melt-quenched amorphous Lu-doped HfO2 (7 cation % Lu)
functional: ML-r²SCAN+rVV10
remark: a learned potential made the glass
modulus of elasticity: 149 GPa

melt-quenched amorphous Si-Ca-Ta-O (cation ratio Si:Ca:Ta = 66:20:14)
functional: ML-r²SCAN+rVV10
remark: a learned potential made the glass
modulus of elasticity: 66 GPa

amorphous Hf58Si25Y17 oxide
functional: ML-r²SCAN+rVV10
remark: a learned potential made the glass
modulus of elasticity: 119 GPa

amorphous Ta71O29 at 1.807 g/cm³
functional: ML-r²SCAN+rVV10
remark: a learned potential made the glass
modulus of elasticity: 154 GPa

amorphous Na58Ga42 oxide
functional: ML-r²SCAN+rVV10
remark: a learned potential made the glass
modulus of elasticity: 57 GPa

melt-quenched amorphous B4C (2.280 g/cm3)
functional: ML-r²SCAN+rVV10
remark: a learned potential made the glass
modulus of elasticity: 320 GPa

melt-quenched amorphous Al19.5Si17.6Zr2O46.3N14.6
functional: ML-r²SCAN+rVV10
remark: a learned potential made the glass
modulus of elasticity: 142 GPa

amorphous Sn49Na36W15 oxide
functional: ML-r²SCAN+rVV10
remark: a learned potential made the glass
modulus of elasticity: 74 GPa

melt-quenched amorphous W-Al-Ge-Zr-O (cation ratio W:Al:Ge:Zr = 49:28:15:8)
functional: ML-r²SCAN+rVV10
remark: a learned potential made the glass
modulus of elasticity: 49 GPa

amorphous Zn62Hf20In15Sn3 oxide
functional: ML-r²SCAN+rVV10
remark: a learned potential made the glass
modulus of elasticity: 107 GPa

melt-quenched amorphous indium-germanium-tellurium-selenium (8 at.% In, 58 at.% Ge, 11 at.% Te and 23 at.% Se)
functional: ML-r²SCAN+rVV10
remark: a learned potential made the glass
modulus of elasticity: 47 GPa

melt-quenched amorphous Al-Li-Si-O (cation ratio Al:Li:Si = 71:20:9)
functional: ML-r²SCAN+rVV10
remark: a learned potential made the glass
modulus of elasticity: 125 GPa

melt-quenched amorphous Zr-Ba-Hf-O (cation ratio Zr:Ba:Hf = 65:24:11)
functional: ML-r²SCAN+rVV10
remark: a learned potential made the glass
modulus of elasticity: 97 GPa

melt-quenched amorphous silicon-antimony-tellurium-selenium (21 at.% Si, 30 at.% Sb, 6 at.% Te and 43 at.% Se)
functional: ML-r²SCAN+rVV10
remark: a learned potential made the glass
modulus of elasticity: 19 GPa

melt-quenched amorphous silicon-antimony-tellurium (17 at.% Si, 14 at.% Sb and 69 at.% Te)
functional: ML-r²SCAN+rVV10
remark: a learned potential made the glass
modulus of elasticity: 18 GPa

amorphous Sb11Ge50Te39
functional: ML-r²SCAN+rVV10
remark: a learned potential made the glass
modulus of elasticity: 35 GPa

melt-quenched amorphous niobium-carbon (58 at.% Nb and 42 at.% C, 2.572 g/cm3)
functional: ML-r²SCAN+rVV10
remark: a learned potential made the glass
modulus of elasticity: 258 GPa

melt-quenched amorphous germanium-tellurium-selenium (20 at.% Ge, 29 at.% Te and 51 at.% Se)
functional: ML-r²SCAN+rVV10
remark: a learned potential made the glass
modulus of elasticity: 16 GPa

amorphous Al45Si21Hf18Ba16 oxynitride with 23% N
functional: ML-r²SCAN+rVV10
remark: a learned potential made the glass
modulus of elasticity: 109 GPa

melt-quenched amorphous Si-Zr-Sr-Al-O (cation ratio Si:Zr:Sr:Al = 39:27:26:8)
functional: ML-r²SCAN+rVV10
remark: a learned potential made the glass
modulus of elasticity: 78 GPa

amorphous Si76Ca24 oxynitride with 36% N
functional: ML-r²SCAN+rVV10
remark: a learned potential made the glass
modulus of elasticity: 110 GPa

melt-quenched amorphous Si-La-O (cation ratio Si:La = 59:41)
functional: ML-r²SCAN+rVV10
remark: a learned potential made the glass
modulus of elasticity: 74 GPa

melt-quenched amorphous Al32Sr7.6Si4.9O36.1N19.5
functional: ML-r²SCAN+rVV10
remark: a learned potential made the glass
modulus of elasticity: 139 GPa

melt-quenched amorphous Si0.482N0.518:H (17 at.% H, 2.571 g/cm3)
functional: ML-r²SCAN+rVV10
remark: a learned potential made the glass
modulus of elasticity: 175 GPa

melt-quenched amorphous B-Na-Si-Ge-O (cation ratio B:Na:Si:Ge = 32:28:26:14)
functional: ML-r²SCAN+rVV10
remark: a learned potential made the glass
modulus of elasticity: 43 GPa

amorphous Ge41As14Sb6Te39
functional: ML-r²SCAN+rVV10
remark: a learned potential made the glass
modulus of elasticity: 31 GPa

melt-quenched amorphous Al-Hf-Si-O (cation ratio Al:Hf:Si = 59:29:12)
functional: ML-r²SCAN+rVV10
remark: a learned potential made the glass
modulus of elasticity: 141 GPa

amorphous Si79Ti12Cr9 oxide
functional: ML-r²SCAN+rVV10
remark: a learned potential made the glass
modulus of elasticity: 63 GPa

amorphous Ga80Mg20 oxide
functional: ML-r²SCAN+rVV10
remark: a learned potential made the glass
modulus of elasticity: 115 GPa

amorphous Hf77Zr13Fe10 oxide
functional: ML-r²SCAN+rVV10
remark: a learned potential made the glass
modulus of elasticity: 143 GPa

melt-quenched amorphous gallium-silicon-tellurium (15 at.% Ga, 12 at.% Si and 73 at.% Te)
functional: ML-r²SCAN+rVV10
remark: a learned potential made the glass
modulus of elasticity: 20 GPa

melt-quenched amorphous Pb/Hf-doped ZrO2 (18 cation % Pb and 6 cation % Hf)
functional: ML-r²SCAN+rVV10
remark: a learned potential made the glass
modulus of elasticity: 108 GPa